Surrogate-model predictions

TaC, Y_C bound to a nearest-neighbour C vacancy, rock-salt by ML-predicted r2SCAN => migration energy 4.57 eV
wurtzite GaN, nearest-neighbour configuration of an extra O atom between lattice sites and N at an interstitial site by ML-predicted HSE06 (remark: shallow levels aren't counted) => ε(+3/+2) referenced to the valence band edge 0.29 eV
HfO2 (space group P21/c), Ag migration by the interstitial mechanism, monoclinic, charge 0 by ML-predicted r2SCAN => diffusion barrier 2.11 eV
wurtzite ZnO, interstitially diffusing Ru carrying total charge +2 by estimated r2SCAN => activation energy for migration 1.33 eV
4H-SiC, Na_C with a neighbouring V_C [+1] by estimated r2SCAN => energy barrier for diffusion (excluding formation) 4.89 eV
α-BeO, chlorine interstitial next to a H_i interstitial by ML-HSE06 (remark: shallow levels aren't counted) => transition level above valence band (-2/-4) 9.46 eV
monoclinic ZrO2, Fe at a Zr site paired with Ti substituting for Zr by ML-predicted HSE06 => complex binding energy for total charge -3 -0.26 eV
InGaZnO4 (space group P2/m), nearest-neighbor pair of Sc substituting for Ga and B in place of one Ga atom, an ordered alloy by ML-predicted HSE06 (remark: shallow levels aren't counted) => +1/0 level relative to the VBM 0.36 eV
ZB InP, complex of Ge on the In site and a S_P substitution by surrogate HSE06 => fixed-charge binding energy (q = +2) -0.57 eV
ZnTe (space group F-43m), Ge(i), q = +4, zinc-blende by ML-predicted r2SCAN => rate-limiting migration barrier 1.49 eV
cubic GaP, Cl on P's site next to Mn on Ga's site by ML-predicted HSE06 => pair binding energy at total charge +1 1.33 eV
diamond, interstitial K immediately neighbouring P on the C sublattice by estimated HSE06 => charge-conserving binding energy for P_C(0) + K_i(+1) + 2 e⁻ → P_C–K_i(-1) 1.41 eV
garnet Y3Al5O12, Ge atom at an interstitial site [+4] by ML-predicted HSE06 => diffusion barrier 1.45 eV
zinc-blende ZnSe, Ni_i(+2) by ML-predicted HSE06 => migration enthalpy 0.75 eV
wurtzite AlN, vacancy of N next to interstitial Ni by surrogate HSE06 (remark: shallow levels aren't counted) => thermodynamic charge transition level (-1/-2) from the valence band 5.23 eV
hafnon (HfSiO4), substitutional C on the O site next to Mg substituting for Hf by ML-predicted HSE06 => complex binding energy, C_O(+6) + Mg_Hf(-2) → C_O–Mg_Hf(+4) 4.2 eV
Ge-I, one Sb atom in place of a host Ge atom and an interstitial Li atom on neighbouring sites by ML-HSE06 => binding energy of the complex formed via Sb_Ge(+1) + Li_i(+1) → Sb_Ge–Li_i(+2) -0.3 eV
B3 AlAs, F on As's site next to interstitial Li by surrogate HSE06 => binding energy for E_F pinned at mid-gap 0.57 eV
NiSi, Zn_Si bound to a nearest-neighbour Si vacancy, orthorhombic by surrogate r2SCAN => energy barrier for diffusion (excluding formation) 1.72 eV
TiO2 (space group I41/amd), Ta interstitial carrying total charge +5, anatase by surrogate HSE06 => activation energy for migration 2.24 eV
theta-Al2O3 (space group C2/m), one Cl atom in an interstitial position directly beside an interstitial Cu atom by estimated HSE06 (remark: shallow levels aren't counted) => ε(+2/+1) referenced to the valence band edge 2.21 eV
GaSb-I, nearest-neighbour pair of Si at a site normally held by Ga and the W_Ga substitutional defect by ML-estimated HSE06 => pair binding energy at total charge +1 0.04 eV
β-Si3N4, one Si atom in place of a host N atom paired with an interstitial Na atom at nearest-neighbour distance by surrogate HSE06 => binding energy with pair and constituents neutral 3.45 eV
rutile SnO2 (space group P42/mnm), Si_Sn-Cu_i pair by ML-predicted HSE06 => binding energy (positive if they attract) (Si_Sn(0) + Cu_i(+1) → Si_Sn–Cu_i(+1)) 0.68 eV
cubic BN, complex of Ag in place of one B atom and the B vacancy by ML-predicted HSE06 => binding energy associated with Ag_B(-2) + v_B(-3) → Ag_B–v_B(-5) -1.7 eV
SiO2 (space group P3221), As on O moving with a neighbouring V_O carrying total charge -1, α-quartz by ML-predicted r2SCAN => hopping barrier for long-range diffusion 4.58 eV
GeO2, B on interstitial sites with charge +1, α-quartz by ML-predicted r2SCAN => long-range migration barrier 1.69 eV
YF3 (space group Pnma), Te(F) diffusing via V(F), q = -2, orthorhombic by ML-estimated HSE06 => energy barrier for diffusion (excluding formation) 2.7 eV
InGaAs2 (space group P-4m2), Fe interstitial [0], ordered zinc-blende by surrogate r2SCAN => rate-limiting migration barrier 0.38 eV
beta-Ga2O3 (space group C2/m), Mn on the Ga sublattice with Ge occupying one Ga site as its nearest neighbour by ML-estimated HSE06 (remark: shallow levels aren't counted) => E(+2/+1) − E_VBM 1.35 eV
silicon, nearest-neighbor pair of an extra, interstitial H atom and a F_i interstitial by surrogate HSE06 => binding energy of the complex formed via F_i(+1) + H_i(-1) → F_i–H_i(0) 1.57 eV
zinc-blende GaAs, Cl at a site normally held by As as a nearest neighbour of an interstitial Be atom by ML-predicted HSE06 (remark: shallow levels aren't counted) => transition level above valence band (+2/0) 0.96 eV